compound & symmetry & case & functional & remark & result \\
\hline
amorphous Hf0.9Zn0.1O1.63N0.18–gallium arsenide interface & - & - & ML-r2SCAN with hybrid band edges & a learned potential made the glass; this method failed a lab check & conduction band offset (Hf0.9Zn0.1O1.63N0.18 minus GaAs) 1.81 eV \\
ZnAl2Te4 & I-42m & - & ML-r2SCAN+rVV10 & - & average linear thermal expansion coefficient at 300 K 8.1 ×10⁻⁶ K⁻¹ \\
bilayer CaPS3 & - & - & ML-r2SCAN+rVV10 & this method failed a lab check & work of adhesion 0.203 J m-2 \\
amorphous Ga14As10Sb19Se57 (at.%) & - & - & ML-r2SCAN+rVV10 & a learned potential made the glass & Young's modulus of elasticity 22.6 GPa \\
Ba5Sr7Mg5PdPt4 & P4/mmm & - & ML-r2SCAN meta-GGA & - & Drude plasma energy ħΩ_p 2.25 eV \\
amorphous Ge27Te58Se15 (at.%) & - & - & ML-r2SCAN+rVV10 & a learned potential made the glass & density (d) 5.17 g/cc \\
P42/nmc Nb4O5(100) on P63mc CdSe(11-20) & - & - & ML-r2SCAN+rVV10 with HSE06 band edges & this method failed a lab check & Schottky barrier to the conduction band -0.28 eV \\
NiGaO & P2_13 & - & ML-r2SCAN meta-GGA & - & intrinsic resistivity at 300 K 49 μΩ·cm \\
Na2AuPdP2 & P2_1/m & (10-1) face & ML-RPBE & - & ΔE_O (RPBE) 0.01 eV \\
BaSn3S4 & Cm & (111) surface & ML-r2SCAN+rVV10 & - & ionization energy 4.38 eV \\
K2CN2 & C2/m & (010) face & ML-r2SCAN+rVV10 & - & ionization energy 3.67 eV \\
amorphous SiO2/HfO2 with a mixed-oxide dipole layer (50% P, 50% La, 3.6×10¹⁴ cations/cm²) & - & - & ML-r2SCAN meta-GGA & a learned potential made the glass; this method failed a lab check; the HfO2 is largely crystalline & threshold voltage shift ΔV_th -0.494 V \\